Estimated by a model fitted to DFT

- 4H-SiC [P63mc, No. 186], Al_C–Al_Si pair: ML-HSE06 (remark: shallow levels aren't counted) transition level ε(1-/2-) measured down from the CBM 0.71 eV
- monoclinic HfO2 [P21/c], Be on Hf's site next to interstitial N: surrogate HSE06 pair binding energy (positive if bound) for Be_Hf′′ + N_i′′′ ⇌ (Be_Hf-N_i)′′′′′ -0.75 eV